| crystal | space group | theory | intrinsic resistivity at 300 K [μΩ cm] |
|---|---|---|---|
| FeCr3N8 | #187 | ML-PBEsol | 39.1 |
| Sc3CoO | #221 | ML-r2SCAN | 75 |